Surrogate-model predictions

- Pt, substitutional Cr on the Pt sublattice diffusing with a Pt vacancy, fcc: surrogate r2SCAN migration barrier 1.25 eV
- BAs (F-43m), calcium migration by the vacancy mechanism, zinc-blende, on B's site, paired with a vacancy of B, charge 0: ML-estimated r2SCAN kinetic barrier to long-range diffusion 3.83 eV
- SiC, +3 state of interstitial W atoms, 4H: ML-r2SCAN migration barrier 2.35 eV
- ZnTe (F-43m), In migration by the interstitial mechanism, zinc-blende, charge +1: estimated r2SCAN energy barrier for diffusion (excluding formation) 1.06 eV